Task: estimate the ML-DFT (r2SCAN) result for the (01-11) face of FeIn4VSc12 (No. 156).
Answer: work function 3.42 eV

Task: estimate the ML-r2SCAN with hybrid band edges result for a-Sn0.8Zr0.2O2 on top of GaN (remark: a learned potential made the glass; this method failed a lab check).
Answer: electron barrier -0.73 eV

Task: estimate the ML-DFT (r2SCAN) result for Ag3P2O4F4 (P-3m1).
Answer: bulk modulus 42.8 GPa

Task: estimate the ML-DFT (r2SCAN) result for PtGe2 (No. 58).
Answer: resistivity at 300 K 27.0 μΩ cm

Q: What does ML-r2SCAN+U give for the (100) surface of MnNbMoO6 (P42nm) (from the bulk band edges)?
A: The ionization potential is 6.64 eV.

Task: estimate the ML-DFT (r2SCAN) result for melilite-type MgEu2Si2O7.
Answer: bulk modulus 95 GPa

Task: estimate the ML-r2SCAN+rVV10 with HSE06 band edges result for K2PdCl6(100) (Fm-3m)/SrZn2As2(10-11) (P-3m1).
Answer: valence offset (film less substrate) -2.22 eV

Task: estimate the ML-r2SCAN+rVV10 result for Sr(111) on top of LiYF4(112) (scheelite structure) (remark: this method failed a lab check).
Answer: work of separation 0.52 J/m²

Q: What does ML-DFT (r2SCAN) give for the (111) face of YEu3O6 (No. 206) (from the bulk band edges)?
A: The ionization potential is 4.99 eV.

Q: What does ML-r2SCAN+U give for Ca2BeZn3Bi10F5 (Cmcm)?
A: The formation energy is -1.24 eV per atom.

Task: estimate the ML-DFT (r2SCAN) result for Zr2CaS3 (No. 194).
Answer: formation energy -1.94 eV per atom

Task: estimate the ML-r2SCAN+rVV10 with HSE06 band edges result for Rb2PtS2(001) (Immm)/ZrO2(100) (Pca2_1).
Answer: valence offset (film less substrate) 4.67 eV

Task: estimate the ML-DFT (r2SCAN) result for Sr2MgNi3Ru2O12 (Fm-3m).
Answer: formation energy -1.71 eV per atom

Task: estimate the ML-DFT (r2SCAN) result for MnTi2Se (No. 123).
Answer: shear modulus 68 GPa

Task: estimate the ML-r2SCAN with HSE06's shift result for amorphous Sn28Se59Te13 (remark: a learned potential made the glass; this method failed a lab check).
Answer: estimated Tauc gap 0.93 eV

Task: estimate the ML-r2SCAN+U result for SrMnSeO6 (P312).
Answer: formation energy -1.86 eV per atom